Neural-network predictions for known or invented materials

[ML-DFT (r2SCAN)] Sc3MnV6Ge2 (P-3m1): plasma frequency = 2.0 eV